Output of a DFT surrogate for known or invented materials (not simulated directly).

CdTe(001) contacted by Pt2Te3 / ML-r2SCAN / interface energy: 0.68 J m⁻²
Sb2TeSe2(0001) [R3m] covered by ZnGeN2(010) [Pna21] / ML-r2SCAN+rVV10 (remark: this method failed a lab check) / work per unit area to separate the interface into two free surfaces: 0.41 J m⁻²
SrV2Hg2Bi2Sb2 (P-1) / ML-r2SCAN+rVV10 (remark: without LO-TO splitting) / highest optical phonon frequency at Γ: 230 1/cm
Mg3Co2Zn7 (C2/c, monoclinic) / ML-r2SCAN / formation energy: -0.05 eV/atom
Pt31AuS32(001) (Immm, orthorhombic) / ML-r2SCAN / surface energy γ: 1.04 J m⁻²
Ni2PtCu2Ga5 (R3m, rhombohedral) / ML-r2SCAN / bulk modulus B: 148 GPa
a-Au60Ta25Zr15 / ML-r2SCAN (remark: a learned potential made the glass; the modulus is about 15% above a fully relaxed glass's) / modulus of elasticity: 101 GPa
La5Sn(010) (Cmmm, orthorhombic) / ML-r2SCAN+rVV10 / surface energy γ: 0.90 J m⁻²
C6H8O6 (P21, monoclinic) / ML-r2SCAN+rVV10 / conduction-band effective mass: 5.7 m_0
KLa2Au4 (I4/mmm, tetragonal) / ML-PBEsol / formation energy: -0.63 eV/atom
amorphous SiO2/HfO2 with a mixed-oxide dipole layer (50% Ac, 50% Tl, 3.6×10¹⁴ cations/cm²) / ML-r2SCAN (remark: a learned potential made the glass; this method failed a lab check; the HfO2 is largely crystalline) / ΔV_th: -0.909 V
Sn/InSb0.4375As0.5625 grown on InAs(001) / ML-HSE06 + SOC (remark: this method failed a lab check) / conduction band offset of InAs0.5625Sb0.4375 with respect to Sn: -0.40 eV